1. CuGe4Te5 [F-43m]: ML-HSE06 estimated band-gap energy 0.00 eV
2. C14H9LaN2O10(1-10) surface [P-1]: ML-r2SCAN+rVV10 E_vac − E_VBM 6.20 eV